Formula, Space group, Case, Method, Remark, Result
Tl2GaCl5, R-3m, -, ML-r²SCAN+rVV10, -, static dielectric constant 17.0
"PbTiO3/KNb0.25Ta0.75O3 interface, coherently strained to (001)-oriented LaScO3", -, -, an ML model of a dielectric-dependent hybrid + spin-orbit coupling, this method failed a lab check, electron barrier from the first layer into the second 0.03 eV
Mg2Fe10As5, Cm, -, ML-r²SCAN, -, bulk modulus 94 GPa
CoMg7P8, P-1, "neutral V_{Co} defect, Co-rich", ML-r²SCAN, -, formation energy 1.68 eV
Al(100)/LaOS(110) contact, -, -, ML-r²SCAN+rVV10 with HSE06 band edges, this method failed a lab check, electron barrier 1.79 eV
Mg11Hg4SnS16, I-42m, -, ML-HSEsol, -, predicted band gap 1.10 eV
"KSb0.75Ta0.25O3/SrSnO3 interface, coherently strained to (001)-oriented BaSn0.25Ti0.75O3", -, -, an ML model of a dielectric-dependent hybrid + spin-orbit coupling, this method failed a lab check, hole barrier from the first layer into the second 0.16 eV
β-Al0.5Ga1.5O3/β-Al1.25In0.25Ga0.5O3 on β-Al1.25Ga0.75O3(010), -, -, an ML model of a dielectric-dependent hybrid + spin-orbit coupling, this method failed a lab check, hole barrier from the first layer into the second 0.20 eV
In0.75Al0.25P/CdS0.625Se0.375 on InP(001), -, -, ML-HSE06 + spin-orbit coupling, this method failed a lab check, hole barrier from the first layer into the second 0.56 eV
NaBa7Bi3Te3, P-1, -, ML-r²SCAN+rVV10, -, hole mass 1.23 m_e
Rh2Ge/Si(100) interface, -, -, ML-r²SCAN with HSE06 band edges, this method failed a lab check, electron barrier 0.63 eV
a-Zn0.92Y0.08OxNy (N/(N+O) = 0.44), -, -, ML-r²SCAN, a learned potential made the glass, static dielectric constant 14.8
PdCoO2(01-12)/MgAl2O4(110) contact, -, -, ML-r²SCAN+rVV10 with HSE06 band edges, this method failed a lab check, electron barrier 4.15 eV
"Pb0.5Ba0.5TiO3/Ca0.5Ba0.5TiO3 interface, coherently strained to (001)-oriented SrTiO3", -, -, an ML model of a dielectric-dependent hybrid + spin-orbit coupling, this method failed a lab check, electron barrier from the first layer into the second 0.05 eV
Rh2AuZn9, P4/mmm, -, ML-r²SCAN, -, plasma frequency 6.06 eV
"β-AlLuO3/β-Ga1.25Al0.75O3 interface, coherently strained to (−201)-oriented β-Al1.5Ga0.5O3", -, -, an ML model of a dielectric-dependent hybrid + spin-orbit coupling, this method failed a lab check, electron barrier from the first layer into the second -1.32 eV
Na4Mn2Ge3PO14, P-1, at 300 kelvin, ML-r²SCAN+U, -, isotopically pure lattice thermal conductivity 1.59 W/(m K)
a-Al0.43La0.27Si0.25Hf0.05OxNy (N/(N+O) = 0.23), -, -, ML-r²SCAN with HSE06's shift, a learned potential made the glass; this method failed a lab check, predicted Tauc gap 4.69 eV
AlSnAsO6, P-31c, -, ML-r²SCAN, -, formation energy -2.05 eV/atom
C12H12CdO6 (31-2) surface, C2/c, -, ML-r²SCAN+rVV10, -, surface energy 0.24 J/m2
Ag2ZnGeSe2S2, Fmm2, -, ML-HSE, -, predicted band gap 1.13 eV
Mg11Cu2Pb7Ti10O40, R-3m, -, ML-r²SCAN, -, predicted band gap 0.88 eV
PrSmAg2, R3m, -, ML-r²SCAN+rVV10, 4f levels left out, predicted band gap 0.00 eV
ditin pyrophosphate (Sn2P2O7), P-1, As_{Sn} defect, ML-r²SCAN with HSE06 band edges, further charges may be stable, transition level above valence band (+1/0) 2.58 eV